Estimates, from a fitted model

Each compound, then its ML-estimated enthalpy of formation ΔH_f [eV/atom]
ZrAu -0.59
GeSi2I7 -0.39
V3AuC -0.36
SbOI -0.9
Na2Li4O3 -1.9
Sb3RuS3Se4 -0.30
LaAl0.3Ni4.7 -0.29
Zr1.4Ni0.6As -1.1